Estimates, from a fitted model

# ML-estimated bulk modulus K [GPa]
AgFeSc4O8 | 160
Ba0.92Ni4Sb5.38Sn6.62 | 80
Ba0.2K0.8Ru2P2 | 59
Nd0.6Fe0.4AsO4 | 100
Ag3Mn0.8V0.2O4 | 80
EuBe2As2 | 65
AlSe | 30
Sn(Mo3Te4)2 | 45
Sr3Si2O7 | 90
BiH2ClO2 | 39
Fe(BrO3)3 | 33
Li2Cd0.97Ni0.03GeO4 | 90
Pr2Zr2S7 | 80
BaEu2AlI9 | 16
Sc0.7Zr0.5F3.3 | 61
YB0.3As0.7O3 | 100
Bi3Ru | 61